compound  symmetry  system  theory  remark  result
InAl₂SbAs₂  F-43m  antimony self-interstitial (Sbᵢ), at the chemical potential limit most favorable to the defect  ML-r²SCAN+rVV10 with HSE06 band edges  further charges may be stable  formation energy ΔE_f with the Fermi level at the center of the bandgap 3.51 eV
a-Bi₂O₃-Nb₂O₅ (molar ratio 71:29)  -  -  ML-r²SCAN+rVV10  a learned potential made the glass  E_form -1.89 eV per atom
a-Y₂O₃-SiO₂-Al₂O₃ (molar ratio 27.3:48.5:24.2)  -  -  ML-r2SCAN  a learned potential made the glass  DC dielectric constant 10.2
LiAu(CN₃S₂)₂·3H₂O  P-1  -  ML-r²SCAN+rVV10  -  hole effective mass m_p* 4.7 m₀
amorphous Si66Ge19Sr15 oxynitride with 13% N  -  -  ML-r²SCAN+rVV10  a learned potential made the glass  ρ 3.10 g/cm3
TiAl₂ on CdZnTe₂(001)  -  -  ML-r²SCAN with HSE06 band edges  this method failed a lab check  barrier height Φ_Bn 0.68 eV
Au₃BiSc₂O₈F₂  P2₁  -  ML-HSE06  -  estimated band gap 2.75 eV
(0001)-oriented Ga₃₁ScO₄₈ surface  R3  from the bulk band edges  ML-HSE06  -  valence band maximum below the vacuum level 7.75 eV
MnTaNb  Imma  -  ML-r2SCAN  -  estimated band gap 0.00 eV
C₄H₃N₃O  Pna2₁  -  ML-HSE06  -  estimated band gap 4.27 eV
C₂₄H₁₈P₁₀O₁₀  P-1  -  ML-r²SCAN+rVV10  -  electron band mass 5.3 m₀
V₂Mg₁₅O₁₈  C2  -  ML-r²SCAN+U  without LO-TO splitting  top zone-centre optical mode 649 1/cm
ZrPdMgY  F-43m  -  ML-r2SCAN  -  elastic shear modulus 27.7 GPa
rubidium borohydride (RbBH₄)  Cm  -  ML-r2SCAN  -  electron band mass 0.81 m₀
amorphous La68Al32 oxide  -  -  ML-r²SCAN with HSE06's shift  a learned potential made the glass; this method failed a lab check  estimated band gap energy by the Tauc method 5.31 eV
In₀.₃₇₅Al₀.₂₅Ga₀.₃₇₅As₀.₃₇₅Sb₀.₆₂₅/In₀.₆₂₅Al₀.₂₅Ga₀.₁₂₅As₀.₃₁₂₅P₀.₆₈₇₅ heterojunction, strained to GaAs (001)  -  -  ML-HSE06 with spin–orbit coupling  this method failed a lab check  band offset CBM(second layer) − CBM(first layer) 0.05 eV
amorphous Ge28Te58S14  -  -  ML-r²SCAN+rVV10  a learned potential made the glass  ρ 4.97 g/cm3
a-Al₂O₃-SnO₂-Ga₂O₃ (molar ratio 32.6:51.9:15.6)  -  -  ML-r²SCAN+rVV10  a learned potential made the glass  ρ 5.08 g/cm3
Y2Ir12Ge7  P-6  -  ML-r2SCAN  -  Drude plasma frequency 1.77 eV
Ga(010)–BaO-ended BaSnO₃(001) interface  -  -  ML-r²SCAN+rVV10 with HSE06 band edges  -  barrier height Φ_Bn -0.47 eV
Ir(001)–TiO2-ended SrTiO₃(001) interface  -  -  ML-r²SCAN+rVV10 with HSE06 band edges  -  barrier height Φ_Bn 0.69 eV
(100)-oriented LaBaBS₄ surface  P2₁/m  from the bulk band edges  ML-r2SCAN  -  valence band maximum below the vacuum level 4.92 eV
Mo₁₂Zn₁₁NiO₄₈  P1  -  ML-HSE06  -  estimated band gap 3.96 eV
InBiSe₃  R3m  tin-on-indium substitution (Sn_{In})  ML-r²SCAN+rVV10 with HSE06 band edges  further charges may be stable  donor level (+/0) above E_v 0.82 eV
Zr₃Ca₅Ge₂N₈  Cmce  -  ML-r2SCAN  -  bulk elastic modulus 128 GPa
MgYbLa₂O  P4/mmm  neutral vacant ytterbium site (Va_{Yb}), ytterbium chemical potential at its upper limit  ML-r2SCAN  -  formation energy 1.70 eV
NbTa₃AcKO₁₂  P-1  Ac–Nb antisite pair, charge: 0  ML-r2SCAN  -  close anti-site pair energy 3.21 eV
Co₇Mg₄As₆  Im-3m  -  ML-PBEsol with spin–orbit coupling  -  bulk resistivity at room temperature 68 μΩ-cm
Sr2SbF  I41/amd  -  ML-r2SCAN  -  electron band mass 0.35 m₀
a-SiO₂-La₂O₃-TiO₂ (molar ratio 68.7:20.5:10.8)  -  -  an ML model of a learned potential  -  ρ 3.87 g/cm3
CdBa₂Br₆  P2₁/c  neutral vacant cadmium site (Va_{Cd}), cadmium chemical potential at its upper limit  ML-r²SCAN+rVV10  -  formation energy 4.53 eV
(130)-oriented BeDyCsTe₃ surface  Cmcm  -  ML-r²SCAN+rVV10  -  specific surface energy 0.34 J m-2